Estimated by a model fitted to DFT

## o-hafnium dioxide [Pca2₁], niobium–silicon defect pair (Nb_Hf–Si_Hf)
ML-estimated hybrid DFT (HSE06) results
complex binding energy (positive if bound) for Fermi level at the conduction band minimum: -0.73 eV

## 3C-silicon carbide, diffusion of interstitial vanadium, q=+2
surrogate hybrid DFT (HSE06) results
migration barrier: 2.83 eV